Within ML-r2SCAN+rVV10, a (110) slab of tetragonal Ga2PoSe2 in No. 109 (from the bulk band edges) is found to have a VBM depth below vacuum of 5.43 eV.
Within ML-DFT-HSE06, the (101) surface of LiBaInS3 in Imm2 (from the bulk band edges) is found to have a VBM depth below vacuum of 5.62 eV.
Within ML-DFT-HSE06, a (10-2) slab of monoclinic Cs2SnMnO4 in No. 10 (from the bulk band edges) is found to have a VBM depth below vacuum of 2.66 eV.
Within ML-DFT-r2SCAN, the (0001) surface of K2Mo3S4 in R-3 (from the bulk band edges) is found to have a VBM depth below vacuum of 2.84 eV.